Surrogate-model predictions

Q: What does estimated r2SCAN+rVV10 give for Zn(0001) on Al-ended Ti3AlC2(0001) (312 MAX structure) (remark: this method has passed no lab check, and failed one on pairs that react)?
A: The work of separation is 1.79 J/m².

Q: What does estimated r2SCAN+rVV10 give for a film of cubic NiAl(110) on rhombohedral Ni₃Se₂(101̄1)?
A: The work of separation is 1.81 J/m².